These calculated values have been blurred a little, so none is exact

- wurtzite GaN (space group P63mc), complex of a Mg_Ga substitution and substitutional phosphorus on the nitrogen sublattice: approximate HSE06 (remark: Mg_Ga–P_N can rearrange into a lower defect) binding energy of the neutral pair 0.63 eV
- bixbyite Sc2O3, V_O-V_O pair: approximate HSE06 binding energy (positive if they attract) (v_O(-1) + v_O(0) → v_O–v_O(-1)) 0.25 eV
- alpha-Al2O3, V_O vacancy beside a F atom occupying an O site: approximate HSE06 binding energy (positive if they attract) (between neutral defects) 1.67 eV
- monoclinic HfO2, Nb_Hf substitutional defect next to a vacancy on the O sublattice: approximate HSE06 binding energy of the complex formed via Nb_Hf(-1) + v_O(0) → Nb_Hf–v_O(-1) 0.37 eV
- bixbyite In2O3, carbon replacing an oxygen atom next to a hydrogen interstitial: approximate HSE06 (remark: C_O–H_i(+7) may not be converged; C_O(+6) may not be converged) pair binding energy (C_O(+6) + H_i(+1) → C_O–H_i(+7)) -1.16 eV
- zinc-blende ZnSe, H interstitial beside In substituting for Zn: approximate HSE06 binding energy of the pair in charge state +2 -0.41 eV
- monoclinic ZrO2, complex of Ga occupying one Zr site and one Y atom in place of a host Zr atom at nearest-neighbour separation: approximate HSE06 binding energy (attraction positive) for Ga_Zr(-1) + Y_Zr(-1) → Ga_Zr–Y_Zr(-2) -0.15 eV
- h-BN (space group P63/mmc), vacant N site next to a H interstitial: approximate HSE06 binding energy evaluated at mid-gap 2.51 eV
- wurtzite BeO (space group P63mc), F at a site normally held by O paired with an extra H atom between lattice sites at nearest-neighbour distance: approximate HSE06 pair binding energy for a Fermi level at the valence band's top -0.85 eV
- B4 ZnO, Mg on Zn's site next to S on O's site: approximate HSE06 (remark: the host may rearrange around S_O(+2)) energy lowering upon pairing, Mg_Zn(0) + S_O(+2) → Mg_Zn–S_O(+2) -0.3 eV
- beta-Ga2O3, In substituting for Ga and Be substituting for Ga on neighbouring sites: approximate HSE06 binding energy (positive if they attract) (Be_Ga(-1) + In_Ga(0) → Be_Ga–In_Ga(-1)) -0.01 eV
- crystalline InGaZnO4, with Ga and Zn ordered in rows, substitutional Al on the Ga site in the first coordination shell of the Ga monovacancy: approximate HSE06 (remark: Al_Ga–v_Ga can rearrange into a lower defect; v_Ga(-2) can rearrange into a lower defect; v_Ga can rearrange into a lower defect) reaction energy gain for Al_Ga(0) + v_Ga(-2) → Al_Ga–v_Ga(-2) 0.24 eV
- 3C-SiC, substitutional B on the Si sublattice beside B replacing a Si atom: approximate HSE06 binding energy with the Fermi level at the conduction band's bottom -0.63 eV
- wurtzite AlN (space group P63mc), Ge on Al's site next to Zr on Al's site: approximate HSE06 binding energy (positive if they attract) (Ge_Al(-1) + Zr_Al(+1) → Ge_Al–Zr_Al(0)) 1.07 eV
- zinc-blende GaAs, complex of substitutional C on the As sublattice and a Ga_As substitution: approximate HSE06 E_B (neutral) 0.17 eV
- α-quartz SiO2, nearest-neighbour configuration of the Ga_Si substitutional defect and an interstitial K atom: approximate HSE06 binding energy for all-neutral constituents 7.49 eV